# A fitted model's guesses for real and hypothetical materials (not simulated directly)

Q: What does ML-r2SCAN+rVV10 give for P21/c LaTaO4(001) on Pm-3m ScF3(110)?
A: The potential step due to the interface dipole is -2.88 eV.

Task: estimate the ML-r2SCAN+rVV10 result for the Fm-3m rubidium fluoride (100)/F-43m zinc telluride (110) interface.
Answer: potential step due to the interface dipole -0.72 eV

Task: estimate the ML-r2SCAN+rVV10 result for the R-3m RbLaSe2 (10-11)/F-43m aluminum antimonide (110) interface.
Answer: potential step due to the interface dipole -1.54 eV

Task: estimate the ML-r2SCAN+rVV10 result for Pm-3m KMgF3(110) on Pm-3m BaZrO3(100).
Answer: potential step due to the interface dipole 0.77 eV

Task: estimate the ML-r2SCAN+rVV10 result for Fm-3m RbCl(100) on I4/m CsAgO(101), fit 2.
Answer: potential step due to the interface dipole 0.84 eV

Task: estimate the ML-r2SCAN+rVV10 result for the P6/mmm ytterbium disilicide (11-20)/F-43m aluminum arsenide (110) interface.
Answer: potential step due to the interface dipole -0.83 eV

Task: estimate the ML-r2SCAN+rVV10 result for Fm-3m BaF2(110) on Pna21 MgSiN2(010).
Answer: potential step due to the interface dipole -2.34 eV

Task: estimate the ML-r2SCAN+rVV10 result for the Fm-3m calcium oxide (100)/R-3m RbYS2 (10-14) interface.
Answer: potential step due to the interface dipole -0.86 eV

Task: estimate the ML-r2SCAN+rVV10 result for the Pm-3m FeCo (110)/Fm-3m sodium chloride (110) interface, coincidence cell 2.
Answer: potential step due to the interface dipole 1.86 eV

Q: What does ML-r2SCAN+rVV10 give for P6/mmm TiB2(0001) on P-3m1 CaMg2Bi2(0001)?
A: The potential step due to the interface dipole is 2.29 eV.

Task: estimate the ML-r2SCAN+rVV10 result for the Fm-3m neodymium monosulfide (100)/Pa-3 zinc diselenide (100) interface.
Answer: potential step due to the interface dipole -2.21 eV

Q: What does ML-r2SCAN+rVV10 give for the Pm-3m ThRh3 (100)/P6_3/mmc molybdenum disulfide (0001) interface?
A: The potential step due to the interface dipole is -0.36 eV.

Q: What does ML-r2SCAN+rVV10 give for R-3 ZnPdF6(0001) on P3221 SiO2(10-10), fit 2?
A: The potential step due to the interface dipole is 0.24 eV.

Q: What does ML-r2SCAN+rVV10 give for the Fm-3m sodium iodide (110)/P2/c scandium tantalate (110) interface?
A: The potential step due to the interface dipole is -0.09 eV.

Q: What does ML-r2SCAN+rVV10 give for the Fm-3m indium monotelluride (100)/P6_3/mmc tungsten diselenide (0001) interface?
A: The potential step due to the interface dipole is -0.02 eV.

Q: What does ML-r2SCAN+rVV10 give for P63/mmc CrSb(10-10) on I4/mmm Sr2ZnN2(001)?
A: The potential step due to the interface dipole is 3.05 eV.